{"compound": "RbEuBi", "space_group": "P4/nmm", "method": "ML-DFT (r2SCAN)", "remark": "without LO-TO splitting", "maximum zone-center phonon frequency (no LO-TO splitting) [cm-1]": 128}
{"compound": "β-AlGaO₃/β-Ga₀.₅Al₁.₅O₃, coherently strained to (−201)-oriented β-Ga₂O₃", "method": "an ML model of a dielectric-dependent hybrid + SOC", "remark": "this method failed a lab check", "barrier height for electrons going from β-AlGaO₃ to β-Al₁.₅Ga₀.₅O₃ [eV]": 0.38}
{"compound": "SnGeS3", "space_group": "P21/c", "system": "As on S's site", "method": "ML-hybrid DFT (HSE06)", "remark": "further charges may be stable", "transition level ε(0/-) measured from the VBM [eV]": 0.47}
{"compound": "EuRh₂As₂ (100) surface", "space_group": "I4/mmm", "method": "ML-DFT (r2SCAN)", "WF [eV]": 3.91}
{"compound": "KBeSb (001) surface", "space_group": "Pnma", "method": "ML-DFT (r2SCAN)", "ionization potential [eV]": 1.98}
{"compound": "Mg₅Sb₄O₁₅ (001) surface", "space_group": "P1", "method": "ML-DFT (r2SCAN)", "ionization potential [eV]": 6.73}
{"compound": "Pnma NdRhO3(011) on F-43m BN(111)A, fit 4", "method": "ML-r2SCAN+rVV10 with HSE06 band edges", "remark": "4f levels left out", "barrier height for holes going from NdRhO₃ to BN [eV]": 0.07}
{"compound": "Au₂Mg₉ (010) surface", "space_group": "P2₁/c", "method": "ML-DFT (r2SCAN)", "WF [eV]": 3.64}
{"compound": "Mg6TiO8", "space_group": "Fm-3m", "system": "V on Ti's site, in the growth that favours it most", "method": "ML-r2SCAN with HSE06 band edges", "remark": "further charges may be stable", "formation energy with the Fermi level at midgap [eV]": -0.04}
{"compound": "Ir₃Sr₁₉Cu₂Si₁₂ (201) surface", "space_group": "P-42m", "method": "an ML model of the study of adsorption in HSE06 (starting from r2SCAN's structures)", "HSE06 adsorption energy of O [eV]": -1.72}
{"compound": "Cs₃Bi₉Te₁₂SeS₂", "space_group": "Cm", "method": "ML-DFT (r2SCAN)", "average lattice thermal conductivity κL at 300 K without isotope scattering (Boltzmann transport equation, r2SCAN) [W/(m K)]": 0.51}
{"compound": "V3Zr2Si3", "space_group": "P63/mcm", "system": "(11-22) surface", "method": "ML-DFT (r2SCAN)", "WF [eV]": 3.90}
{"compound": "Y₂Pd₂Sc", "space_group": "P4/mbm", "system": "Sc_Pd + Pd_Sc antisite pair, charge: 0", "method": "ML-DFT (r2SCAN)", "ΔE for site exchange of a nearby atom pair [eV]": 1.39}
{"compound": "TlCdGa28SiAs31", "space_group": "Pmn21", "method": "ML-HSEsol", "remark": "without LO-TO splitting", "maximum zone-center phonon frequency (no LO-TO splitting) [cm-1]": 334}
{"compound": "lead(II) zirconate (PbZrO₃)", "space_group": "P4mm", "system": "Va_Pb, in the growth that favours it most", "method": "ML-r2SCAN with HSE06 band edges", "remark": "further charges may be stable", "formation energy with the Fermi level at midgap [eV]": 0.35}
{"compound": "Rh(001) on LiGaO2(100) (β-NaFeO2 structure)", "method": "ML-r2SCAN+rVV10", "remark": "this method failed a lab check", "ideal work of separation (W_sep) [J/m2]": 2.23}
{"compound": "hexagonal TaB₂(10-11) with a CaCu5-type ThIr₅(10-10) overlayer", "method": "ML-r2SCAN+rVV10", "remark": "this method failed a lab check", "separation work [J/m2]": 3.78}
{"compound": "orthorhombic CaSO₄(010) with a cubic CsH(100) overlayer", "method": "ML-r2SCAN+rVV10", "remark": "this method failed a lab check", "separation work [J/m2]": 0.29}
{"compound": "tetragonal AgLaOS(001) on tetragonal AlInP₂(100) [zincblende (110)], coincidence cell 4", "method": "ML-r2SCAN+rVV10 with HSE06 band edges", "barrier height for holes going from AgLaOS to AlInP₂ [eV]": 0.01}
{"compound": "Cmcm MgTi2O5(110) on P-4m2 AlInP2(100) [zincblende (110)]", "method": "ML-r2SCAN+rVV10 with HSE06 band edges", "barrier height for holes going from MgTi₂O₅ to AlInP₂ [eV]": -3.00}
{"compound": "amorphous 60SnO₂·18.7Ta₂O₅·14.7Ga₂O₃·6.7HfO₂", "method": "ML-DFT (r2SCAN)", "remark": "a learned potential made the glass", "low-frequency dielectric constant": 15.0}
{"compound": "indium(II) telluride (InTe)", "space_group": "P6₃/mmc", "system": "In_Te + Te_In antisite pair, charge: 0", "method": "ML-r2SCAN+rVV10", "ΔE for site exchange of a nearby atom pair [eV]": 3.05}
{"compound": "amorphous 45.6Y₂O₃·29.8Ta₂O₅·14ZrO₂·10.5SiO₂", "method": "ML-r2SCAN+rVV10", "remark": "a learned potential made the glass", "density (d) [g cm⁻³]": 6.32}
{"compound": "Ho₃MgIn", "space_group": "Cmcm", "method": "ML-DFT (r2SCAN)", "G-modulus [GPa]": 32.3}
{"compound": "β-AlGa₀.₅In₀.₅O₃/β-AlGaO₃, coherently strained to (010)-oriented β-Ga₂O₃", "method": "an ML model of a dielectric-dependent hybrid + SOC", "remark": "this method failed a lab check", "barrier height for holes going from β-AlIn₀.₅Ga₀.₅O₃ to β-AlGaO₃ [eV]": -0.04}
{"compound": "I41/amd YSi2(001) on P4/nmm CaHI(001)", "method": "ML-r2SCAN+rVV10", "remark": "this method failed a lab check", "separation work [J/m2]": 0.24}
{"compound": "InGaP₂(110)/ScAl₃ interface", "method": "ML-r2SCAN with HSE06 band edges", "remark": "this method failed a lab check", "barrier height ΦBn [eV]": 0.68}
{"compound": "Zr₃Zn₄Se", "space_group": "I4/mcm", "method": "ML-DFT (r2SCAN)", "predicted band gap [eV]": 0.00}
{"compound": "monolayer ZrSe2 on In(101)", "method": "ML-r2SCAN+rVV10 with HSE06 band edges", "remark": "this method failed a lab check", "barrier height ΦBn [eV]": 0.21}
{"compound": "a-As₁₁Sb₂₄Te₄₆Se₁₉", "method": "ML-r2SCAN+rVV10", "remark": "a learned potential made the glass", "density (d) [g cm⁻³]": 5.56}
{"compound": "ytterbium vanadate (YbVO₄)", "space_group": "I4₁/a", "method": "ML-DD-r2SCANH with spin-orbit coupling", "predicted band gap [eV]": 4.42}
{"compound": "VMoRuPt", "space_group": "Pmmm", "method": "ML-r2SCAN, quasi-harmonic to first order", "mean linear thermal expansion coefficient at 300 K from r2SCAN [×10⁻⁶ K⁻¹]": 7.7}